Machine-learning estimates, not calculations

crystal	method	remark	interfacial work of separation [J m-2]
CaCN₂(01-12)/La₂Zr₂O₇(110)	ML-predicted r2SCAN+rVV10	-	0.85
TaC(100)/AgGaTe₂(103)	ML-predicted r2SCAN+rVV10	this method failed a lab check: work of separation	0.75
Co₃O₄(110)/LaScO₃(001)	ML-predicted r2SCAN+rVV10	-	2.62
Ti₃InN(111)/Sb₂Te₃(0001)	ML-predicted r2SCAN+rVV10	this method failed a lab check: work of separation	1.78